These calculated values have been blurred a little, so none is exact

## 3C-SiC, complex of B at a C site and a P_Si substitution
approximate HSE06 results
association energy for B_C(0) + P_Si(+1) → B_C–P_Si(+1): 0.71 eV

## monoclinic HfO2, nearest-neighbour configuration of W substituting for Hf and Ca at a site normally held by Hf
approximate HSE06 results
binding energy (positive if they attract) (Ca_Hf(-2) + W_Hf(+1) → Ca_Hf–W_Hf(-1)): 0.5 eV

## bixbyite diindium trioxide, interstitial vanadium diffusion, q = +3, unpaired electrons: 2
approximate DFT (r2SCAN) results
E<sub>m</sub> (3D): 1.97 eV

## 2H-MoS2 (P63/mmc), vacancy on the Mo sublattice paired with Ti on the Mo sublattice at nearest-neighbour distance
approximate HSE06 results
-1/-2 thermodynamic level below the CBM: 0.75 eV